Machine-learning estimates, not calculations

P6/mmm LaCu2(0001) on P63/mmc Tm(0001) was studied in ML-r²SCAN+rVV10, where its work of separation equals 3.05 J/m². Within ML-r²SCAN+rVV10, TiGe2(010) grown on Th(100) is found to have a work of separation of 2.42 J/m². Within ML-r²SCAN+rVV10, TiIr3(110) grown on SrRuO3(010) is found to have a work of separation of 4.05 J/m². Ta3Al2C(100) grown on ZrN(100) was studied in ML-r²SCAN+rVV10, where its work of separation equals 3.5 J/m². Within ML-r²SCAN+rVV10, YCo5(10-10) grown on Nb4AlC3(0001) is found to have a work of separation of 4.67 J/m². Ru(10-10) grown on FeSe2(101) was studied in ML-r²SCAN+rVV10 (remark: this method failed a lab check: work of separation), where its work of separation equals 2.67 J/m². RbH(100) grown on MgTi2O5(001) was studied in ML-r²SCAN+rVV10, where its work of separation equals 0.66 J/m². Within ML-r²SCAN+rVV10, CuInS2(101) grown on KI(110) is found to have a work of separation of 0.46 J/m². a film of Rh(111) on TaSi2(11−21) was studied in ML-r²SCAN+rVV10 (remark: this method has passed no lab check, and failed one on pairs that react), where its work of separation equals 5.28 J/m². a film of Al3Sc(111) on TiC(110) was studied in ML-r²SCAN+rVV10 (remark: this method has passed no lab check, and failed one on pairs that react), where its work of separation equals 4.02 J/m². LiGa(100) grown on AlB2(0001) was studied in ML-r²SCAN+rVV10, where its work of separation equals 1.99 J/m². a film of CoAl(110) on V2C(110) was studied in ML-r²SCAN+rVV10 (remark: this method has passed no lab check, and failed one on pairs that react), where its work of separation equals 3.97 J/m². AuSn4(110) grown on ZrSe2(0001) was studied in ML-r²SCAN+rVV10 (remark: this method failed a lab check: work of separation), where its work of separation equals 0.39 J/m². a film of La(111) on Li2O(110) was studied in ML-r²SCAN+rVV10 (remark: this method failed a lab check: a work of adhesion's change between two substrates), where its work of separation equals 1.08 J/m². Within ML-r²SCAN+rVV10, ZrH2(101) grown on Pt(110) is found to have a work of separation of 4.18 J/m². KMgH3(100) grown on ZnGa2Se4(100) was studied in ML-r²SCAN+rVV10, where its work of separation equals 0.22 J/m².